Estimated by a model fitted to DFT

crystal  space group  case  theory  remark  result
polar orthorhombic HfO2  -  N_O-Cu_i pair  surrogate HSE06  shallow levels aren't counted  ε(+6/+5) above the valence band maximum 0.61 eV
α-quartz SiO2  -  Y occupying one Si site paired with the Cu_i defect at nearest-neighbour distance  surrogate HSE06  -  reaction energy gain for Y_Si(0) + Cu_i(+1) → Y_Si–Cu_i(+1) 2.34 eV
TiO2  P42/mnm  migration of interstitial Mn, rutile, charge +2  estimated r2SCAN  -  long-range migration barrier 1.03 eV
β-Ga2O3  C2/m  complex of La on the Ga site and a Cr interstitial  estimated HSE06  -  binding energy (positive if they attract) (La_Ga(0) + Cr_i(+3) → La_Ga–Cr_i(+3)) 0.08 eV
wurtzite GaN  -  V_Ga vacancy next to a V_Ga vacancy  ML-predicted HSE06  shallow levels aren't counted  transition level above valence band (+1/0) 0.5 eV
4H-SiC  -  B_Si-Cu_i pair  surrogate HSE06  -  neutral complex dissociation energy 3.9 eV
zinc-blende InP  F-43m  B on the In site paired with O at a P site  surrogate HSE06  shallow levels aren't counted  location of ε(0/-1) above the valence band edge 1.29 eV
bixbyite Y2O3  -  C_O-Ca_Y complex  estimated HSE06  -  neutral complex dissociation energy 3.22 eV